# Output of a DFT surrogate for possibly hypothetical materials

Task: estimate the ML-r²SCAN+rVV10 result for amorphous Sb26Se70Te4 (remark: a learned potential made the glass).
Answer: elastic modulus 18.4 GPa

Q: What does ML-r²SCAN with hybrid band edges give for the amorphous Si0.9Ho0.1O1.95/InP interface (remark: a learned potential made the glass; this method failed a lab check; 4f levels left out)?
A: The conduction band offset (insulator relative to the semiconductor) is 4.20 eV.

Q: What does ML-HSE give for a (101)-oriented ordered Sc0.5Al0.5N surface (I-42d, No. 122) (from the bulk band edges)?
A: The ionization potential (IP) is 4.91 eV.

Task: estimate the ML-r²SCAN result for Ni7Zn4MgO12 (P2_1/c, No. 14) (remark: without LO-TO splitting).
Answer: highest Γ-point phonon frequency 566 cm-1

Q: What does ML-r²SCAN with HSE06 band edges give for Co on the Ge site in olivine-type Ca2GeO4 (remark: further charges may be stable)?
A: The acceptor level (0/-) above Ev is 2.91 eV.

Q: What does ML-r²SCAN+rVV10 give for Be12MgC5N2 (I-4m2, No. 119)?
A: The hole effective mass is 0.66 mₑ.

Task: estimate the ML-r²SCAN+rVV10 result for PdCu3(111) [Pm-3m] with a PtTe2(0001) [P-3m1] overlayer (remark: this method failed a lab check).
Answer: ideal work of separation (W_sep) 1.56 J m⁻²

Task: estimate the ML-r²SCAN+rVV10 with HSE06 band edges result for Cl on the Se site in ordered Cd0.75Zn0.25Se (P-43m, No. 215) (in the growth regime where the defect forms most readily) (remark: further charges may be stable).
Answer: energy of defect formation with the Fermi level at the gap centre -0.06 eV

Task: estimate the ML-r²SCAN result for RuFeP2 (Pmc2_1, No. 26).
Answer: predicted Eg 0.00 eV

Q: What does ML-r²SCAN with HSE06 band edges give for Sn on B's site in Mg3(BO3)2 (Pnnm) (in the growth that favours it most) (remark: further charges may be stable)?
A: The energy of defect formation with the Fermi level at the gap centre is 2.83 eV.

Q: What does ML-r²SCAN give for a-Co28Nb18Ti54 (remark: a learned potential made the glass; the modulus is about 15% above a fully relaxed glass's)?
A: The elastic modulus is 104 GPa.

Task: estimate the ML-r²SCAN+rVV10 with HSE06 band edges result for Nd2O2Te(101) [I4/mmm]/Bi2Te2Se(0001) [R-3m] (remark: 4f levels left out).
Answer: valence band discontinuity ΔEv (positive if higher in the film) 0.94 eV

Task: estimate the ML-r²SCAN+rVV10 with HSE06 band edges result for P4/nmm LaOBr(001) on P-43m Cu3TaS4(100).
Answer: valence band discontinuity ΔEv (positive if higher in the film) -2.28 eV

Q: What does ML-r²SCAN+rVV10 give for SnO2(110) with an In(101) overlayer (remark: this method failed a lab check)?
A: The separation work is 1.33 J m⁻².

Q: What does ML-r²SCAN+rVV10 give for Ga3HfSc2 (I4/mmm, No. 139)?
A: The shear modulus is 48.8 GPa.

Task: estimate the ML-r²SCAN+rVV10 result for Nb2TaCa3F18 (Pc, No. 7).
Answer: predicted Eg 0.60 eV

Task: estimate the ML-r²SCAN result for a neutral Ga-site vacancy in Ga3Mg5 (P6_3/mcm, No. 193) (Ga-rich growth conditions).
Answer: defect formation energy 0.77 eV

Q: What does ML-r²SCAN with HSE06 band edges give for a Rb-site vacancy in BiBaRbF6 (P-6, No. 174) (remark: further charges may be stable)?
A: The acceptor level (0/-) above Ev is 1.63 eV.

Q: What does ML-HSE06+SOC give for In0.5625Ga0.4375As0.8125P0.1875/In0.3125Al0.6875As0.9375P0.0625 on InP(001) (remark: this method failed a lab check)?
A: The conduction band discontinuity ΔEc (positive if higher in the second layer) is 0.74 eV.

Q: What does ML-r²SCAN+rVV10 give for Fm-3m KCl(110) on P63/mmc BN(0001) (remark: this method failed a lab check)?
A: The ideal work of separation (W_sep) is 0.22 J m⁻².

Task: estimate the ML-r²SCAN result for a (10-11)-oriented RuBO3 surface (P6_322, No. 182).
Answer: surface energy per unit area 1.40 J m⁻²

Task: estimate the ML-r²SCAN result for In5ZnSr6 (Cc, No. 9).
Answer: predicted Eg 0.00 eV

Task: estimate the ML-r²SCAN+rVV10 result for In3Sc4S7 (P2_1, No. 4).
Answer: unscreened plasma frequency 1.94 eV

Task: estimate the ML-r²SCAN+rVV10 result for a (211)-oriented SF7Y surface (I23, No. 197).
Answer: ionization potential (IP) 8.47 eV